Estimated by a model fitted to DFT

* monoclinic ZrO2 (space group P21/c), Mg on Zr's site next to Zn on Zr's site: ML-estimated hybrid DFT (HSE06) (remark: shallow levels aren't counted) transition level above valence band (-1/-2) 1.46 eV
* bixbyite Sc<sub>2</sub>O<sub>3</sub>, C–Cu defect pair (C<sub>i</sub>–Cu<sub>i</sub>): ML-estimated hybrid DFT (HSE06) binding energy (positive if they attract) (C_i(0) + Cu_i(+1) → C_i–Cu_i(+1)) 0.78 eV
* α-Al<sub>2</sub>O<sub>3</sub>, Be–La defect pair (Be<sub>Al</sub>–La<sub>Al</sub>): ML-estimated hybrid DFT (HSE06) (remark: shallow levels aren't counted) transition level above valence band (0/-1) 1.74 eV
* rutile TiO<sub>2</sub>, Zn–H defect pair (Zn<sub>Ti</sub>–H<sub>i</sub>): ML-hybrid DFT (HSE06) (remark: shallow levels aren't counted) transition level above valence band (+1/-1) 0.58 eV
* w-AlN, Be–N defect pair (Be<sub>Al</sub>–N<sub>i</sub>): surrogate hybrid DFT (HSE06) binding energy (positive if they attract) (Be_Al(0) + N_i(+2) → Be_Al–N_i(+2)) 2.51 eV
* β-Si<sub>3</sub>N<sub>4</sub>, Si–Zn defect pair (Si<sub>N</sub>–Zn<sub>Si</sub>): ML-estimated hybrid DFT (HSE06) binding energy (positive if they attract) (Si_N(+1) + Zn_Si(-1) → Si_N–Zn_Si(0)) 3.02 eV
* diamond cubic Si (space group No. 227), Co–H defect pair (Co<sub>i</sub>–H<sub>i</sub>): ML-estimated hybrid DFT (HSE06) (remark: shallow levels aren't counted) transition level above valence band (+2/0) 0.06 eV
* zinc-blende GaAs (space group No. 216), Be–Ti defect pair (Be<sub>Ga</sub>–Ti<sub>Ga</sub>): ML-estimated hybrid DFT (HSE06) (remark: shallow levels aren't counted) transition level above valence band (0/-1) 0.94 eV
* BN (space group P63/mmc), Re migration by the interstitial mechanism, hexagonal, charge +1: ML-DFT (r2SCAN) migration barrier 0.54 eV
* rutile SnO<sub>2</sub> (space group No. 136), Ge–Mg defect pair (Ge<sub>Sn</sub>–Mg<sub>Sn</sub>): surrogate hybrid DFT (HSE06) (remark: shallow levels aren't counted) transition level above valence band (+2/+1) 0.08 eV
* wurtzite ZnO (space group P63mc), Ca on Zn's site next to interstitial Mn: ML-hybrid DFT (HSE06) binding energy (positive if they attract) (Ca_Zn(0) + Mn_i(0) → Ca_Zn–Mn_i(0)) 0.14 eV
* 3C-SiC (space group No. 216), vacancy-assisted diffusion of substitutional Mn on Si sites, q = 0: ML-estimated hybrid DFT (HSE06) migration barrier 5.26 eV